Estimated by a model fitted to DFT

ML-predicted HSE06 predicts that Si at a site normally held by Al immediately neighbouring the Cl-on-As substitution in zinc-blende AlAs has a fixed-charge binding energy (q = +1) of 0.5 eV.
surrogate HSE06 gives the W_Zr substitutional defect next to Al at a site normally held by Zr in HfZrO4 (space group Pc) (an ordered alloy) a binding energy (positive if they attract) (Al_Zr(-1) + W_Zr(+2) → Al_Zr–W_Zr(+1)) of 0.64 eV.
surrogate HSE06 gives a W vacancy beside a C_Se substitution in bulk 2H-WSe2 (remark: shallow levels aren't counted) a E(-1/-2) − E_VBM of 1.11 eV.
ML-estimated HSE06 gives Ta on Si's site next to interstitial vanadium (V, which isn't a vacancy) in HfSiO4 (space group I41/amd) a pairing energy (> 0 is attractive) for Ta_Si^{×} + vanadium_i′ → (Ta_Si-vanadium_i)′ of 1.81 eV.